Machine-learning estimates, not calculations

With ML-estimated r2SCAN+rVV10, we obtain for P6322 Ni3N(10-11) on P42/mnm GeO2(100) (remark: this method failed a lab check: work of separation) a work of separation of 1.77 J/m².
With ML-estimated r2SCAN+rVV10, we obtain for a hexagonal Ru (0001)/orthorhombic InOF (011) junction (remark: this method failed a lab check: work of separation) a work of separation of 1.38 J/m².
Calculations on C2/m Ni3Sn4(001) on Pm-3m RuAl(110) with ML-estimated r2SCAN+rVV10 yield a work of separation of 3.14 J/m².
Calculations on a L12 NbIr3 (100)/cubic ZnS (100) junction with ML-estimated r2SCAN+rVV10 (remark: this method failed a lab check: work of separation) yield a work of separation of 2.88 J/m².
With ML-estimated r2SCAN+rVV10, we obtain for P63/mmc Sr(0001) on I4/mcm Ba3SiO5(001) (remark: this method failed a lab check: work of separation) a work of separation of 0.82 J/m².
With ML-estimated r2SCAN+rVV10, we obtain for La(001) on Ta3N5(110) (pseudobrookite structure) (remark: this method failed its lab check) a work of separation of 2.14 J/m².
Calculations on Fm-3m La(100) on Cmc21 K2Se3(010) with ML-estimated r2SCAN+rVV10 (remark: this method failed a lab check: work of separation) yield a work of separation of 2.96 J/m².
Calculations on a cubic TiIr3 (110)/cubic CoSi2 (111) junction with ML-estimated r2SCAN+rVV10 yield a work of separation of 4.5 J/m².
Calculations on a hexagonal Be (10-11)/cubic YPd3 (110) junction with ML-estimated r2SCAN+rVV10 yield a work of separation of 3.8 J/m².
With ML-estimated r2SCAN+rVV10, we obtain for a C15 NdPt2 (111)/tetragonal SrCu2O2 (100) junction (remark: this method failed a lab check: work of separation) a work of separation of 2.15 J/m².
Calculations on the Pd (111)/B-terminated rhenium diboride-type ReB2 (0001) interface with ML-estimated r2SCAN+rVV10 (remark: this method has passed no lab check, and failed one on pairs that react) yield a work of separation of 3.48 J/m².
Calculations on I-4 Zr3Te(100) on Pm-3m HoTl(100) with ML-estimated r2SCAN+rVV10 yield a work of separation of 2.65 J/m².
Calculations on an orthorhombic CaH2 (001)/rhombohedral RbTmO2 (0001) junction with ML-estimated r2SCAN+rVV10 yield a work of separation of 0.3 J/m².
With ML-estimated r2SCAN+rVV10, we obtain for C2/m NbTe2(20-1) on Pm-3m NiAl(110) a work of separation of 0.94 J/m².
With ML-estimated r2SCAN+rVV10, we obtain for an ε-Cu15Si4 (100)/cubic RbBr (100) junction (remark: this method failed a lab check: work of separation) a work of separation of 0.45 J/m².
Calculations on a cubic PbS (110)/rhombohedral RbLuSe2 (10-14) junction with ML-estimated r2SCAN+rVV10 yield a work of separation of 0.56 J/m².